Machine-learning estimates, not calculations

AlAs (space group F-43m), Si migration by the interstitial mechanism, zinc-blende, charge 0
functional: ML-estimated r2SCAN
migration barrier: 0.9 eV

ZnTe (zinc telluride), diffusion of the Fe$_\text{Zn}$-Vac$_\text{Zn}$ complex, -3 charge state
functional: surrogate r2SCAN
migration barrier: 1.2 eV

Al2O3 (space group R-3c), Fe migration by the vacancy mechanism, corundum, on Al's site, paired with a vacancy of Al, charge +2
functional: ML-HSE06
migration barrier: 2.99 eV

bixbyite indium oxide (space group Ia$\bar{3}$, #206), interstitial H (H$_\text{i}$) diffusion, -1 charge state
functional: ML-r2SCAN
migration barrier: 1.43 eV

bulk 2H-tungsten diselenide (space group P6$_3$/mmc, #194), interstitial As (As$_\text{i}$) diffusion, +1 charge state
functional: estimated r2SCAN
migration barrier: 1.02 eV

α-quartz germanium dioxide (space group P3$_1$21, #152), interstitial W (W$_\text{i}$) diffusion, neutral
functional: surrogate r2SCAN
migration barrier: 1.54 eV

monoclinic zirconia (space group P2$_1$/c, #14), interstitial Ta (Ta$_\text{i}$) diffusion, +1 charge state
functional: surrogate HSE06
migration barrier: 2.73 eV

3C-silicon carbide (space group F$\bar{4}$3m, #216), interstitial Ti (Ti$_\text{i}$) diffusion, +2 charge state
functional: ML-r2SCAN
migration barrier: 2.58 eV